Estimated by a model fitted to DFT

formula; symmetry; system; functional; result
zinc-blende GaAs; -; Si on the As sublattice as a nearest neighbour of Sr substituting for Ga; ML-HSE06; fixed-charge binding energy (q = -1) 0.19 eV
wurtzite ZnO; -; single Ga atom replacing Zn immediately neighbouring Zn at an interstitial site; estimated HSE06; binding energy of the neutral pair -0.55 eV
4H-SiC; -; nearest-neighbour configuration of P substituting for C and the Au-on-C substitution; ML-predicted HSE06; binding energy evaluated at mid-gap 0.58 eV
α-Al2O3; -; nearest-neighbor pair of interstitial Mn and a vacant Al site; ML-estimated HSE06; binding energy of the complex formed via v_Al(-3) + Mn_i(+1) → v_Al–Mn_i(-2) 2.76 eV
germanium; -; complex of a sulfur atom occupying a germanium site and a carbon interstitial; surrogate HSE06; reaction energy gain for S_Ge(+1) + C_i(0) → S_Ge–C_i(+1) 1.7 eV
bixbyite In2O3; Ia-3; germanium atom occupying an indium site next to iodine replacing an oxygen atom; ML-predicted HSE06; binding energy (positive if they attract) (Ge_In(+1) + I_O(+1) → Ge_In–I_O(+2)) -0.11 eV
HfO2; Pca21; La on Hf's site next to interstitial N; ML-predicted HSE06; binding energy (positive if they attract) (La_Hf(-1) + N_i(-1) → La_Hf–N_i(-2)) 0.16 eV
β-Ga2O3; -; complex of Sc substituting for Ga and a single Cl interstitial at nearest-neighbour separation; estimated HSE06; binding energy (positive if they attract) (Sc_Ga(0) + Cl_i(-1) → Sc_Ga–Cl_i(-1)) 0.58 eV
alpha-GaN; -; complex of Be at a Ga site and an Y_Ga substitution; estimated HSE06; binding energy (positive if they attract) (Fermi level at the conduction band's bottom) 0.2 eV
bulk 2H-WS2; -; Be on W's site next to Si on W's site; ML-HSE06; Fermi-level-dependent binding energy at mid-gap 0.11 eV
bixbyite Y2O3; -; Zn on the Y sublattice directly beside C occupying one Y site; ML-HSE06; charge-conserving binding energy for C_Y(+1) + Zn_Y(-1) → C_Y–Zn_Y(0) 1.07 eV
rutile TiO2; P42/mnm; one Ga atom in place of a host Ti atom immediately neighbouring the C_O substitutional defect; surrogate HSE06; binding energy of the pair in charge state -3 0.02 eV
monoclinic ZrO2; -; titanium in place of one zirconium atom beside barium at a zirconium site; ML-predicted HSE06; binding energy associated with Ba_Zr(-2) + Ti_Zr(0) → Ba_Zr–Ti_Zr(-2) 0.68 eV
wurtzite AlN; -; Fe on Al's site next to interstitial Mn; ML-estimated HSE06; fixed-charge binding energy for Fe_Al(0) + Mn_i(0) → Fe_Al–Mn_i(0) 1.44 eV
α-quartz SiO2; -; Zn on Si's site next to interstitial H; estimated HSE06; binding energy associated with Zn_Si(0) + H_i(+1) → Zn_Si–H_i(+1) 1.26 eV
silicon; -; Li atom at an interstitial site beside Pd on the Si site; surrogate HSE06; pair binding energy (Pd_Si(0) + Li_i(+1) → Pd_Si–Li_i(+1)) 0.32 eV
Hf0.5Zr0.5O2 in hafnia's polar orthorhombic form, with Hf and Zr in alternate (001) planes; -; Ca replacing a Hf atom beside substitutional Al on the Zr sublattice; estimated HSE06; binding energy (positive if they attract) (Fermi level at the conduction band's bottom) -0.08 eV
hafnon (HfSiO4); -; nearest-neighbour pair of an interstitial Mn atom and the V_O defect; ML-HSE06; binding energy with the Fermi level at mid-gap 1.74 eV
zircon, ZrSiO4; -; one Mg atom in place of a host Zr atom paired with a single Cu atom replacing Si at nearest-neighbour distance; ML-estimated HSE06; binding energy for all-neutral constituents 1.03 eV
bixbyite Sc2O3; -; substitutional Ba on the Sc site next to a single Te atom replacing O; ML-estimated HSE06; fixed-charge binding energy (q = -1) 0.61 eV
tetragonal SrTiO3; -; one Ga atom in place of a host Ti atom next to interstitial N; ML-HSE06; binding energy (attraction positive) for Ga_Ti(-1) + N_i(0) → Ga_Ti–N_i(-1) 0.11 eV
rutile GeO2; -; 1NN complex of As on the O sublattice with one Cu atom in an interstitial position; estimated HSE06; binding energy for As_O(+5) + Cu_i(+2) → As_O–Cu_i(+7) -2.15 eV
fluorite CeO2; -; nearest-neighbour pair of Fe occupying one Ce site and Mn occupying one Ce site; ML-HSE06; defect-pair binding energy for Fe_Ce(+2) + Mn_Ce(+3) → Fe_Ce–Mn_Ce(+5) -0.28 eV
β-Si3N4; -; S at a N site paired with Si replacing a N atom; ML-HSE06; pair binding energy at total charge +2 -0.42 eV
hexagonal La2O3; -; Mn at an interstitial site and Mg at a site normally held by La on neighbouring sites; estimated HSE06; binding energy (positive if they attract) (Mg_La(0) + Mn_i(+5) → Mg_La–Mn_i(+5)) 1.48 eV
zinc-blende SiGe; -; first-neighbour pair formed by an interstitial O atom and S substituting for Ge, an ordered alloy; estimated HSE06; binding energy (positive if they attract) (between neutral defects) 0.71 eV
rutile SnO2; -; Si_Sn substitutional defect directly beside a single Te atom replacing O; ML-estimated HSE06; defect-pair binding energy for Si_Sn(0) + Te_O(0) → Si_Sn–Te_O(0) 0.84 eV